Machine-learning estimates, not calculations

With ML-r²SCAN+rVV10, we obtain for a Cu2ZnSnS4(001) (I-4)/SmSF(001) (P4/nmm) stack a work of separation of 0.73 J/m². With ML-r²SCAN+rVV10, we obtain for a Fe4N(111) (Pm-3m)/Nb(111) (Im-3m) stack a work of separation of 4.39 J/m².